Machine-learning estimates, not calculations

## cubic iridium(111)/titanium dioxide (101) (P42/mnm)
estimated r2SCAN+rVV10 results
remark: this method failed a lab check: work of separation
ideal work of separation: 1.73 J m-2

## Pnma TiB(001) on Pm-3m Sc3InN(110)
estimated r2SCAN+rVV10 results
ideal work of separation: 3.32 J m-2

## cubic indium monotelluride (100)/orthorhombic AlO2H(100)
estimated r2SCAN+rVV10 results
remark: this method failed a lab check: work of separation
ideal work of separation: 0.37 J m-2

## hexagonal Ti2GaC(0001)/rhombohedral lanthanum aluminate (10-11)
estimated r2SCAN+rVV10 results
remark: this method failed a lab check: work of separation
ideal work of separation: 2.26 J m-2

## cubic LaZn(100)/orthorhombic Sr3Sn2O7(100)
estimated r2SCAN+rVV10 results
remark: this method failed a lab check: work of separation
ideal work of separation: 1.31 J m-2

## tetragonal iron platinum (101)/orthorhombic molybdenum digermanide (100)
estimated r2SCAN+rVV10 results
ideal work of separation: 2.9 J m-2

## orthorhombic nickel monoboride (110)/cubic strontium sulfide (100)
estimated r2SCAN+rVV10 results
remark: this method failed a lab check: work of separation
ideal work of separation: 1.09 J m-2

## cubic HfRu(110)/orthorhombic scandium monosilicide (010)
estimated r2SCAN+rVV10 results
ideal work of separation: 2.67 J m-2

## cubic platinum(111)/cubic radium fluoride (111)
estimated r2SCAN+rVV10 results
remark: this method failed a lab check: work of separation
ideal work of separation: 1.75 J m-2

## hexagonal nickel antimonide (10-11)/hexagonal yttrium disilicide (10-10)
estimated r2SCAN+rVV10 results
ideal work of separation: 2.63 J m-2

## cubic carbon(100)/tetragonal hafnium germanate (001)
estimated r2SCAN+rVV10 results
ideal work of separation: 2.95 J m-2

## P-3m1 Tm2O2S(01-11) on Fm-3m LiCl(100)
estimated r2SCAN+rVV10 results
ideal work of separation: 0.63 J m-2

## cubic cobalt(110)/rhombohedral NaInSe2(10-14)
estimated r2SCAN+rVV10 results
remark: this method failed a lab check: work of separation
ideal work of separation: 1.68 J m-2

## cubic Ti3InN(100)/cubic cesium lead chloride (100)
estimated r2SCAN+rVV10 results
remark: this method failed a lab check: work of separation
ideal work of separation: 0.96 J m-2

## P4/nmm LaCuOS(101) on P63/mmc CaIn2P2(10-12)
estimated r2SCAN+rVV10 results
ideal work of separation: 1.54 J m-2

## P63/mmc AuSn(10-10) on P42/mnm IrO2(110)
estimated r2SCAN+rVV10 results
ideal work of separation: 1.63 J m-2